Ir2ZrB (Cmcm) was studied in ML-DFT-r2SCAN, where its interconnect figure of merit ρλ equals 17.5 ×10⁻¹⁶ Ω m².